Estimates, from a fitted model

# ML-estimated volume per atom [Å³]; ML-estimated shear modulus [GPa]
Ti0.97Bi0.03Au 17.09, 56
ScCo4Ge12 15.59, 69
H4Se5SNClO3 16.98, 7.2
Cs2NiH2Co4N4O 15.16, 28
Cs4SnBr6 42.2, 5.6
CrH9Cl3N3 11.35, 12
Rb4CoFeC10N12 18.46, 12
YbCuSn 21.5, 39
Ge6Cl4O2 23.7, 11
Li6Ni3Ag3AsS10 17.98, 19
La3CO3N 16.19, 48
In1.4Fe0.6O3 12.05, 70
BaCe2S5 (P2_1/c) 25.2, 30
Ba5Ca2H6S3CO21 13.15, 22
K2SrNi3Bi3O21 15.90, 20
Nd4Ga12Fe 19.45, 47
CdF2C4N2O2 14.68, 7.6
Ba0.98Pb0.02Nd2Ti3O10 12.78, 74
Rb2HfTe3 39.7, 9
Rh2GeO4 10.90, 68
Mn2PNO3 11.74, 50
ZnCuAsSe2 (Cmc2_1) 21.3, 27
ZrH12C4O 9.06, 8
Rb2AuB5H8O14 (C222_1) 11.49, 13